Estimated by a model fitted to DFT

Compound & Functional & Remark & Work per unit area to separate the interface into two free surfaces [J/m2] \\
\hline
Nb4N5(100) [I4/m] deposited on TaP(001) [I41md] & estimated r2SCAN+rVV10 & - & 3.6 \\
Mg2Sn(111) [Fm-3m] deposited on FeF2(101) [P42/mnm] & estimated r2SCAN+rVV10 & - & 1 \\
Sr(10-11) [P63/mmc] deposited on La2O2Se(01-11) [P-3m1] & estimated r2SCAN+rVV10 & this method failed a lab check: work of separation & 1 \\
Cu(100) [Fm-3m] deposited on Nb3Si(100) [P42/n] & estimated r2SCAN+rVV10 & - & 3.5 \\